| crystal | symmetry | functional | estimated band gap [eV] |
|---|---|---|---|
| Cs3SbS4·H2O | No. 14 | ML-HSE | 3.42 |
| MgTa8AlZn15N25 | No. 1 | ML-DD-RSH-CAM with spin-orbit coupling | 3.95 |
| La17InTl6O36 | No. 15 | ML-HSE | 3.12 |
| Sr2Hf5V2Ge4Pb3 | No. 67 | ML-HSE | 0.00 |
| Ba2SiSe4 | No. 9 | ML-HSE | 3.26 |
| Li2ThSnTe4 | P2/m | ML-HSE | 0.84 |
| Ta6NbRu | No. 47 | ML-HSE | 0.00 |
| Pd2TaO5 | P-1 | ML-HSE | 1.26 |